These calculated values have been blurred a little, so none is exact.

For a strontium-on-hafnium substitution complexed with a tantalum-on-hafnium substitution in ferroelectric orthorhombic hafnium(IV) oxide (remark: some electrons of Sr_Hf–Ta_Hf(-6) may be the host's own; Sr_Hf–Ta_Hf(-6) may not be converged; some electrons of Ta_Hf(-4) may be the host's own), we find the approximate DFT-HSE06 binding energy of the complex ((Sr_{Hf}-Ta_{Hf})′′′′′′ formed from Sr_{Hf}′′ + Ta_{Hf}′′′′, > 0 is attractive) to be -0.93 eV.
Using approximate HSE06 + SOC, we find that the segregation energy E_seg from the bulk for B substituting for Si in the amorphous Ti₀.₅₀(Si,Ge)0.50 film of a contact to Si₀.₅Ge₀.₅ (sample 4, site 8, 6 Ti and 2 Si neighbors) is -0.30 eV.
The short answer is that the approximate r2SCAN with HSE06 band edges p-type barrier height for a film of TiN on H-terminated diamond(111) (remark: this method failed its lab check) is about 1.3 eV.
Note that the approximate r2SCAN+rVV10 with HSE06 band edges CBM of ZrSe₂ relative to PtSeTe for the ZrSe₂/PtSeTe vdW heterojunction (remark: unreliable, as it has next to no gap) is -1.13 eV.
For a tantalum-on-hafnium substitution complexed with an yttrium-on-zirconium substitution in ordered Hf₀.₅Zr₀.₅O₂ (Pc, ordered alloy) (remark: some electrons of Ta_Hf–Y_Zr(-3) may be the host's own), approximate DFT-r2SCAN gives the binding energy of the complex ((Ta_{Hf}-Y_{Zr})′′′ formed from Ta_{Hf}′′ + Y_{Zr}′, > 0 is attractive) as about 0.3 eV.
The approximate r2SCAN+rVV10 with HSE06 band edges data give the CBM of Mo₀.₂₅W₀.₇₅S₂ relative to WTeS for Mo0.25W0.75S2 on WTeS as 0.4 eV.
